Estimated by a model fitted to DFT

HfO2 (space group Pca21), Fe on Hf's site next to interstitial K by surrogate DFT-HSE06 -> association energy (isolated defects minus complex) for (Fe_Hf-K_i)^{2-} from Fe_Hf^{2-} + K_i^{0} 0.74 eV
wurtzite zinc oxide, diffusion of the Br_O-V_O complex, +3 charge state by ML-estimated DFT-HSE06 -> migration barrier 1.67 eV
diamond-cubic silicon, diffusion of the Y_Si-V_Si complex, neutral by ML-DFT-r2SCAN -> migration barrier 2.69 eV
alpha-quartz silica (space group P3221, trigonal), Al_Si–O_i complex by ML-predicted DFT-HSE06 -> association energy (isolated defects minus complex) for (Al_Si-O_i)^{0} from Al_Si^{0} + O_i^{0} 1.67 eV
zinc-blende SiGe (space group F-43m), La on Si's site next to Sb on Si's site, an ordered alloy by surrogate DFT-HSE06 (remark: shallow levels aren't counted) -> donor ionization energy (0/+) 0.86 eV
BAs (space group F-43m), H migration by the interstitial mechanism, zinc-blende, charge +1 by ML-predicted DFT-r2SCAN -> migration barrier 0.74 eV
beta-silicon nitride (space group P63/m, hexagonal), Sc_Si–N_i complex by ML-estimated DFT-HSE06 -> association energy (isolated defects minus complex) for (Sc_Si-N_i)^{4-} from Sc_Si^{-} + N_i^{3-} -0.75 eV
m-zirconia, W_Zr–Na_i complex by surrogate DFT-HSE06 -> association energy (isolated defects minus complex) for E_F at the CBM 0.54 eV
corundum (alumina), Mg_Al–Cr_i complex by ML-estimated DFT-HSE06 -> association energy (isolated defects minus complex) for (Mg_Al-Cr_i)^{2-} from Mg_Al^{-} + Cr_i^{-} -0.19 eV
cubic scandium oxide, C_O–Ca_Sc complex by estimated DFT-HSE06 (remark: shallow levels aren't counted) -> triple acceptor level (3-/2-) above E_v 4.05 eV
molybdenite (molybdenum disulfide) (space group P63/mmc, hexagonal), Re_Mo–Cu_i complex by estimated DFT-HSE06 -> association energy (isolated defects minus complex) for E_F at midgap -0.18 eV
diamond-cubic carbon, interstitial arsenic diffusion, -1 charge state by surrogate DFT-r2SCAN -> migration barrier 5 eV
InGaZnO4 (space group P2/m), vacancy of In next to a vacancy of In, an ordered alloy by ML-DFT-HSE06 -> association energy (isolated defects minus complex) for (V_In-V_In)^{6-} from V_In^{3-} + V_In^{3-} -2.23 eV
h-boron nitride, Se_N–Cr_i complex by estimated DFT-HSE06 -> association energy (isolated defects minus complex) for (Se_N-Cr_i)^{0} from Se_N^{0} + Cr_i^{0} 1.85 eV
diamond-cubic germanium (space group Fd-3m, cubic), P_Ge–Te_Ge complex by surrogate DFT-HSE06 -> association energy (isolated defects minus complex) for (P_Ge-Te_Ge)^{+} from P_Ge^{+} + Te_Ge^{2+} + 2 e⁻ 0.33 eV
cubic gallium arsenide, N_As–Cl_i complex by ML-estimated DFT-HSE06 -> association energy (isolated defects minus complex) for (N_As-Cl_i)^{+} from N_As^{0} + Cl_i^{+} 0.79 eV
wurtzite aluminum nitride, V_Al–Cr_i complex by estimated DFT-HSE06 -> association energy (isolated defects minus complex) for (V_Al-Cr_i)^{+} from V_Al^{0} + Cr_i^{+} 4.63 eV
wurtzite gallium nitride, B_Ga–Sr_Ga complex by ML-estimated DFT-HSE06 (remark: shallow levels aren't counted) -> donor level (0/+) above E_v 0.3 eV
3C-silicon carbide, Ru_C–F_i complex by estimated DFT-HSE06 -> association energy (isolated defects minus complex) for neutral pair from neutral constituents 3.28 eV
zincblende indium phosphide, interstitial molybdenum diffusion, +2 charge state by surrogate DFT-HSE06 -> migration barrier 1.21 eV
bixbyite indium oxide (space group Ia-3, cubic), Ca_In–Re_In complex by ML-estimated DFT-HSE06 (remark: shallow levels aren't counted) -> double donor level (+/2+) above E_v 2.26 eV
ZrSiO4 (space group I41/amd), Ti on Zr's site next to W on Zr's site by ML-estimated DFT-HSE06 (remark: shallow levels aren't counted) -> triple acceptor level (3-/2-) above E_v 6.31 eV
rhombohedral lanthanum aluminate, C_O–F_O complex by surrogate DFT-HSE06 -> association energy (isolated defects minus complex) for (C_O-F_O)^{5+} from C_O^{4+} + F_O^{+} -0.42 eV
wurtzite beryllium oxide, interstitial zirconium diffusion, +4 charge state by estimated DFT-r2SCAN -> migration barrier 2.58 eV